Neural-network predictions (not simulated directly)

[ML-DFT-r2SCAN] amorphous Zn51Ga34In15 oxide (remark: a learned potential made the glass): static dielectric constant = 12.8
[ML-r2SCAN+rVV10] single-layer antimonene on a Pt(100) electrode: unrelaxed work of separation = 2.43 J/m²
[ML-DFT-HSE06] amorphous Ge32As8Se60 (remark: a learned potential made the glass): estimated gap without tail states = 2.09 eV
[ML-r2SCAN on a learned potential's paths] orthorhombic calcium sulfite (Pnma, no. 62), Ca hopping between interstitial positions, ion charge: 2, path: the easiest: migration barrier = 0.65 eV
[ML-DFT-r2SCAN] tetragonal P3ThV (P4/mbm, no. 127): estimated band gap = 0.00 eV
[ML-r2SCAN+rVV10] In-Zn-Ga-Sn-O glass (cation ratio In:Zn:Ga:Sn = 36:32:20:12) (remark: a learned potential made the glass): formation energy = -1.76 eV/atom
[ML-r2SCAN+rVV10] cubic ZrW2(111)/orthorhombic Ca3VN3(100) (remark: this method failed a lab check): work of separation = 2.59 J/m²
[ML-DFT-r2SCAN] Pd3Be/HfO2 interface (remark: a learned potential made the glass; this method failed a lab check): effective work function = 4.58 eV
[ML-r2SCAN+rVV10] monoclinic RhTe5Y6(131) surface (C2/m, no. 12): work function = 3.22 eV
[ML-r2SCAN+rVV10 with HSE06 band edges] Fm-3m LiF(100) on R-3c RhF3(10-14): valence offset (film less substrate) = -2.37 eV
[ML-r2SCAN+rVV10] monoclinic C12H12F6N2O4Si (P2_1/c, no. 14): bulk modulus = 16.3 GPa
[ML-DFT-r2SCAN] tetragonal Ba2Ni3PdSb4 (P-4m2, no. 115): plasma frequency = 3.72 eV